Estimates for ideal, clean interfaces

Formula, Functional, Remark, Work of separation [J/m²]
fcc cobalt (111) on a rhombohedral KErTe2 (0001) substrate, estimated r2SCAN+rVV10, this method failed a lab check: work of separation, 0.37
P-3m1 TiTe2(0001) on I4/mmm Gd2BiO2(001), estimated r2SCAN+rVV10, -, 1.83
I41md TaAs(103) on C2/m Y2Si2O7(110), estimated r2SCAN+rVV10, this method failed a lab check: work of separation, 1.05
cubic zirconium dodecaboride (100) on a rhombohedral magnesium titanate (01-12) substrate, estimated r2SCAN+rVV10, this method failed a lab check: work of separation, 2.37
cubic SrMg (100) on a cubic scandium trialuminide (110) substrate, estimated r2SCAN+rVV10, -, 1.81
trigonal nickel ditelluride (0001) on a hexagonal nickel arsenide (10-11) substrate, estimated r2SCAN+rVV10, -, 1.27
copper (001)–niobium disilicide (11−21) interface, estimated r2SCAN+rVV10, "this method has passed no lab check, and failed one on pairs that react", 3.19
orthorhombic Ba3P4 (100) on a hexagonal lithium peroxide (10-12) substrate, estimated r2SCAN+rVV10, -, 2